Estimated by a model fitted to DFT

Calculations on Mo2GaC(10-12) (P63/mmc) on top of Tl(0001) (P63/mmc) with surrogate r2SCAN+rVV10 yield a work of interfacial separation of 1.69 J m-2. Calculations on P4/nmm PrSF(001) on Fm-3m CeO2(110) with surrogate r2SCAN+rVV10 yield a work of interfacial separation of 0.96 J m-2. With surrogate r2SCAN+rVV10, we obtain for Pm-3m ScPt(110) on I41md TaP(103) a work of interfacial separation of 2.42 J m-2. With surrogate r2SCAN+rVV10, we obtain for P4/mmm Ba2Nb5O9(001) on Cmcm HfSi2(010) a work of interfacial separation of 1.93 J m-2. With surrogate r2SCAN+rVV10, we obtain for SiTe2(0001) (P-3m1) on top of VB(010) (Cmcm) a work of interfacial separation of 3.07 J m-2. With surrogate r2SCAN+rVV10, we obtain for P6/mmm MgB2(10-10) on P63/mmc WS2(0001) (remark: this method failed a lab check: work of separation) a work of interfacial separation of 0.77 J m-2. Calculations on MgV2O6(001) (C2/m) on top of BeO(10-10) (P63mc) with surrogate r2SCAN+rVV10 yield a work of interfacial separation of 1.11 J m-2. Calculations on a Pd(111) coating on ZnF2(110) with surrogate r2SCAN+rVV10 (remark: this method failed a lab check: a work of adhesion's change between two substrates) yield a work of separation (WoS) of 0.77 J m-2. Calculations on Ti2O(10-10) (P-3m1) on top of WN(10-10) (P-6m2) with surrogate r2SCAN+rVV10 yield a work of interfacial separation of 4.34 J m-2. With surrogate r2SCAN+rVV10, we obtain for Ac(100) (Fm-3m) on top of ZnSe(100) (F-43m) (remark: this method failed a lab check: work of separation) a work of interfacial separation of 2.18 J m-2. Calculations on Cu2CdSiTe4(001) (I-42m) on top of SnF3(100) (Fm-3m) with surrogate r2SCAN+rVV10 yield a work of interfacial separation of 0.41 J m-2. Calculations on Fm-3m TiC(100) on Pm-3m RuAl(110) with surrogate r2SCAN+rVV10 yield a work of interfacial separation of 3.51 J m-2. With surrogate r2SCAN+rVV10, we obtain for FePt(001) (P4/mmm) on top of Ti3InN(100) (Pm-3m) a work of interfacial separation of 4.73 J m-2. With surrogate r2SCAN+rVV10, we obtain for CdS(110) (F-43m) on top of Sr3BiN(110) (Pm-3m) a work of interfacial separation of 1.28 J m-2. With surrogate r2SCAN+rVV10, we obtain for Cr3C(010) (Pnma) on top of LaAlO3(10-11) (R-3c) (remark: this method failed a lab check: work of separation) a work of interfacial separation of 2.07 J m-2. With surrogate r2SCAN+rVV10, we obtain for TaC(100) (Fm-3m) on top of Ag2SiS3(001) (P21/c) (remark: this method failed a lab check: work of separation) a work of interfacial separation of 0.75 J m-2.